Rough figures, taken from calculations and perturbed at random

Compound; Case; Functional; Remark; Transition level below conduction band (+1/-1) [eV]
monoclinic Ga2O3; single H interstitial and S occupying one O site on neighbouring sites; approximate HSE06; at or just beyond a band edge in HSE06; -0.44